Estimated by a model fitted to DFT

{"formula": "Tm(10-11)/FeRh(111) junction", "xc": "ML-estimated r2SCAN+rVV10", "ideal work of separation [J m-2]": 3.75}
{"formula": "FeB(110)/ZnRh2O4(110) junction", "xc": "ML-estimated r2SCAN+rVV10", "remark": "this method failed a lab check: work of separation", "ideal work of separation [J m-2]": 3.19}
{"formula": "Ba3P14(010)/GdVO4(110) junction", "xc": "ML-estimated r2SCAN+rVV10", "ideal work of separation [J m-2]": 0.66}
{"formula": "Pnma Sn2S3(101) on Fm-3m CaF2(110)", "xc": "ML-estimated r2SCAN+rVV10", "ideal work of separation [J m-2]": 0.25}
{"formula": "Pm-3m TiRu(110) on Pm-3m ZrRh3(100)", "xc": "ML-estimated r2SCAN+rVV10", "ideal work of separation [J m-2]": 5.05}
{"formula": "YGe(001)/PbS(100) junction", "xc": "ML-estimated r2SCAN+rVV10", "remark": "this method failed a lab check: work of separation", "ideal work of separation [J m-2]": 1.2}
{"formula": "monoclinic Ga2O3(100)/V2Se9(110) junction", "xc": "ML-estimated r2SCAN+rVV10", "ideal work of separation [J m-2]": 0.24}
{"formula": "InSb(110)/SnO2(110) junction", "xc": "ML-estimated r2SCAN+rVV10", "ideal work of separation [J m-2]": 1.06}
{"formula": "P6/mmm YB2(10-11) on P21/c MoO2(010)", "xc": "ML-estimated r2SCAN+rVV10", "ideal work of separation [J m-2]": 2.35}
{"formula": "HfN(100)/Ca4Sb2O(001) junction", "xc": "ML-estimated r2SCAN+rVV10", "remark": "this method failed a lab check: work of separation", "ideal work of separation [J m-2]": 0.84}
{"formula": "NbAu2(10-10)/RuGa2(111) junction", "xc": "ML-estimated r2SCAN+rVV10", "remark": "this method failed a lab check: work of separation", "ideal work of separation [J m-2]": 3.54}
{"formula": "Ibam SiS2(100) on Pnma GdScO3(110)", "xc": "ML-estimated r2SCAN+rVV10", "ideal work of separation [J m-2]": 0.38}
{"formula": "Sc2Se3(001)/GaP(110) junction", "xc": "ML-estimated r2SCAN+rVV10", "ideal work of separation [J m-2]": 1.16}
{"formula": "CaCrO4(100)/MgI2(0001) junction", "xc": "ML-estimated r2SCAN+rVV10", "ideal work of separation [J m-2]": 0.23}
{"formula": "Sc5Si3(0001)/TlBiS2(0001) junction", "xc": "ML-estimated r2SCAN+rVV10", "remark": "this method failed a lab check: work of separation", "ideal work of separation [J m-2]": 1.48}
{"formula": "Tm(0001)/PtGe(011) junction", "xc": "ML-estimated r2SCAN+rVV10", "ideal work of separation [J m-2]": 3.7}
{"formula": "SrZnF4(001)/BeSe(100) junction", "xc": "ML-estimated r2SCAN+rVV10", "ideal work of separation [J m-2]": 1.75}
{"formula": "Zr(0001)/NiB(111) junction", "xc": "ML-estimated r2SCAN+rVV10", "ideal work of separation [J m-2]": 4.35}
{"formula": "P63/mmc Ti2AlN(10-10) on R-3m CuInO2(01-12)", "xc": "ML-estimated r2SCAN+rVV10", "remark": "this method failed a lab check: work of separation", "ideal work of separation [J m-2]": 1.39}
{"formula": "Na(110) on C-ended W2C(110) (ζ-Fe2N structure)", "xc": "ML-estimated r2SCAN+rVV10", "remark": "this method has passed no lab check, and failed one on pairs that react", "ideal work of separation [J m-2]": 1.46}
{"formula": "V3B4(001)/LaB6(111) junction", "xc": "ML-estimated r2SCAN+rVV10", "ideal work of separation [J m-2]": 2.99}
{"formula": "Sb(01-15)/AlP(110) junction", "xc": "ML-estimated r2SCAN+rVV10", "remark": "this method failed a lab check: work of separation", "ideal work of separation [J m-2]": 0.52}
{"formula": "Sb(0001)/cubic HfO2(110) junction", "xc": "ML-estimated r2SCAN+rVV10", "remark": "this method failed a lab check: work of separation", "ideal work of separation [J m-2]": 0.48}
{"formula": "Ni(001) on Ti2N(111) (anti-rutile type)", "xc": "ML-estimated r2SCAN+rVV10", "remark": "this method has passed no lab check, and failed one on pairs that react", "ideal work of separation [J m-2]": 3.95}